Estimated by a model fitted to DFT

Task: estimate the ML-estimated r2SCAN+rVV10 result for cubic K2O(111) covered by CsCl-type ErMg(111) (remark: this method failed a lab check: work of separation).
Answer: separation work 1.04 J/m²

Q: What does ML-estimated r2SCAN+rVV10 give for cubic Mg2Sn(110) covered by monoclinic ZrTe3(001) (remark: this method failed a lab check: work of separation)?
A: The separation work is 0.55 J/m².

Q: What does ML-estimated r2SCAN+rVV10 give for body-centered cubic Na(100) covered by cubic ThN(100)?
A: The separation work is 0.54 J/m².

Q: What does ML-estimated r2SCAN+rVV10 give for tetragonal CuAu(101) covered by hexagonal Co(10-11)?
A: The separation work is 3.31 J/m².

Q: What does ML-estimated r2SCAN+rVV10 give for Na(110) on Ga2O3(11−20) (corundum structure) (remark: this method failed a lab check: a work of adhesion's change between two substrates)?
A: The ideal work of separation (W_sep) is 1.3 J/m².

Task: estimate the ML-estimated r2SCAN+rVV10 result for monoclinic Pt5Se4(001) covered by cubic Co2MnGa(110).
Answer: separation work 2.19 J/m²

Q: What does ML-estimated r2SCAN+rVV10 give for rhombohedral RbHoO2(10-14) covered by orthorhombic Zr2Se(100) (remark: this method failed a lab check: work of separation)?
A: The separation work is 0.88 J/m².

Task: estimate the ML-estimated r2SCAN+rVV10 result for the Pd(111)/fluorite-structured NiSi2(111) interface (remark: this method has passed no lab check, and failed one on pairs that react).
Answer: ideal work of separation (W_sep) 4.16 J/m²

Q: What does ML-estimated r2SCAN+rVV10 give for P63/mmc Cd(10-11) on Im-3m Na(110)?
A: The separation work is 0.88 J/m².

Q: What does ML-estimated r2SCAN+rVV10 give for the Y(0001)/orthorhombic perovskite-structured YAlO3(100) interface (remark: this method failed a lab check: a work of adhesion's change between two substrates)?
A: The ideal work of separation (W_sep) is 2.02 J/m².

Task: estimate the ML-estimated r2SCAN+rVV10 result for Pm-3m MgAg(111) on Im-3m Ta(100).
Answer: separation work 3.06 J/m²

Task: estimate the ML-estimated r2SCAN+rVV10 result for P63/mcm Zr5Al3C(10-11) on R-3m RbSmS2(10-14) (remark: this method failed a lab check: work of separation).
Answer: separation work 1.59 J/m²

Q: What does ML-estimated r2SCAN+rVV10 give for body-centered cubic K(110) covered by hexagonal Be(0001)?
A: The separation work is 1.16 J/m².

Q: What does ML-estimated r2SCAN+rVV10 give for Pm-3m LuPd(100) on Fm-3m LaS(100)?
A: The separation work is 1.53 J/m².

Task: estimate the ML-estimated r2SCAN+rVV10 result for rhombohedral CaGa2As2(10-14) covered by tetragonal BaTiO3(100).
Answer: separation work 1.14 J/m²

Q: What does ML-estimated r2SCAN+rVV10 give for the Ti(0001)/Ti-terminated 211 MAX-structured Ti2GaC(0001) interface (remark: this method has passed no lab check, and failed one on pairs that react)?
A: The ideal work of separation (W_sep) is 4.39 J/m².